Estimates for ideal, clean interfaces

Mg(0001)/ZrRh<sub>3</sub>(100) interface / ML-r2SCAN+rVV10 / work of separation per unit area: 3.62 J m⁻²
FeAl<sub>6</sub>(001)/HfB<sub>2</sub>(10-11) interface / ML-r2SCAN+rVV10 / work of separation per unit area: 2.88 J m⁻²
Fe(100)/BaSnO<sub>3</sub>(100) interface / ML-r2SCAN+rVV10 (remark: this method failed a lab check: work of separation) / work of separation per unit area: 2.89 J m⁻²
P4/mcc NbTe4(100) on Im-3m Mo(110) / ML-r2SCAN+rVV10 / work of separation per unit area: 2.09 J m⁻²
ScSi(111)/Pt<sub>2</sub>Si(101) interface / ML-r2SCAN+rVV10 / work of separation per unit area: 2.68 J m⁻²
LaMg(100)/bcc W(111) interface / ML-r2SCAN+rVV10 / work of separation per unit area: 3.23 J m⁻²
TbHg(100)/RbSmO<sub>2</sub>(10-14) interface / ML-r2SCAN+rVV10 (remark: this method failed a lab check: work of separation) / work of separation per unit area: 1.54 J m⁻²
LuMg(111)/Cs<sub>2</sub>P<sub>3</sub>(001) interface / ML-r2SCAN+rVV10 (remark: this method failed a lab check: work of separation) / work of separation per unit area: 0.26 J m⁻²
Co<sub>2</sub>FeGa(100)/PdSb<sub>2</sub>(100) interface / ML-r2SCAN+rVV10 / work of separation per unit area: 2.47 J m⁻²
HfTe<sub>2</sub>(0001)/BaCO<sub>3</sub>(100) interface / ML-r2SCAN+rVV10 (remark: this method failed a lab check: work of separation) / work of separation per unit area: 0.28 J m⁻²
FeNi<sub>3</sub>(111)/rhombohedral Al<sub>2</sub>O<sub>3</sub>(0001) interface / ML-r2SCAN+rVV10 (remark: this method failed a lab check: work of separation) / work of separation per unit area: 1.33 J m⁻²
R-3c LaCuO3(11-20) on R-3c Cr2O3(01-12) / ML-r2SCAN+rVV10 (remark: this method failed a lab check: work of separation) / work of separation per unit area: 1.32 J m⁻²
B<sub>13</sub>C<sub>2</sub>(0001)/Zr<sub>3</sub>Al<sub>3</sub>C<sub>5</sub>(0001) interface / ML-r2SCAN+rVV10 / work of separation per unit area: 3.49 J m⁻²
Pd<sub>16</sub>S<sub>7</sub>(110)/TiRu(100) interface / ML-r2SCAN+rVV10 / work of separation per unit area: 4.62 J m⁻²
LaGa<sub>2</sub>(0001)/NbIr<sub>3</sub>(111) interface / ML-r2SCAN+rVV10 / work of separation per unit area: 3.8 J m⁻²
Li(100)/BiOCl(001) interface / ML-r2SCAN+rVV10 (remark: this method failed a lab check: work of separation) / work of separation per unit area: 0.78 J m⁻²
HfSi<sub>2</sub>(010)/Cs<sub>2</sub>SnCl<sub>6</sub>(100) interface / ML-r2SCAN+rVV10 (remark: this method failed a lab check: work of separation) / work of separation per unit area: 0.23 J m⁻²
Pd(111)/Ir(110) interface / ML-r2SCAN+rVV10 / work of separation per unit area: 4.41 J m⁻²
Sr<sub>2</sub>NI(11-20)/YCuS<sub>2</sub>(001) interface / ML-r2SCAN+rVV10 / work of separation per unit area: 0.73 J m⁻²
Mo<sub>5</sub>Si<sub>3</sub>(101)/Hf<sub>2</sub>Te(100) interface / ML-r2SCAN+rVV10 / work of separation per unit area: 2.75 J m⁻²
TaNi<sub>2</sub>(001)/MgTa<sub>2</sub>O<sub>6</sub>(100) interface / ML-r2SCAN+rVV10 (remark: this method failed a lab check: work of separation) / work of separation per unit area: 1.41 J m⁻²
hexagonal NbN(10-10)/Ni<sub>3</sub>Sn<sub>4</sub>(001) interface / ML-r2SCAN+rVV10 / work of separation per unit area: 1.83 J m⁻²
Ti<sub>2</sub>AlN(0001)/Ag<sub>2</sub>BaSnS<sub>4</sub>(010) interface / ML-r2SCAN+rVV10 (remark: this method failed a lab check: work of separation) / work of separation per unit area: 2.96 J m⁻²
VB<sub>2</sub>(10-12)/PtSi(100) interface / ML-r2SCAN+rVV10 / work of separation per unit area: 4.02 J m⁻²
NiSb<sub>2</sub>(010)/RbAlF<sub>4</sub>(001) interface / ML-r2SCAN+rVV10 (remark: this method failed a lab check: work of separation) / work of separation per unit area: 0.15 J m⁻²
Pm-3m ThRh3(100) on Pm-3m HoRh(111) / ML-r2SCAN+rVV10 / work of separation per unit area: 4.12 J m⁻²
Os(0001) on WO2(100) (tugarinovite structure) / ML-r2SCAN+rVV10 (remark: this method has passed no lab check, and failed one on pairs that react) / interface separation energy: 2.28 J m⁻²
Hf(0001) on NbC(110) (rock salt structure) / ML-r2SCAN+rVV10 (remark: this method has passed no lab check, and failed one on pairs that react) / interface separation energy: 4.96 J m⁻²
Pnma Cr3C2(001) on P63/mmc Hf(0001) / ML-r2SCAN+rVV10 / work of separation per unit area: 4.74 J m⁻²
ZrB<sub>12</sub>(100)/HfSi(210) interface / ML-r2SCAN+rVV10 / work of separation per unit area: 3.4 J m⁻²
TiGa<sub>3</sub>(112)/Ni(110) interface / ML-r2SCAN+rVV10 / work of separation per unit area: 4.28 J m⁻²
Fm-3m CaSe(100) on F-43m ZnSe(110) / ML-r2SCAN+rVV10 / work of separation per unit area: 0.29 J m⁻²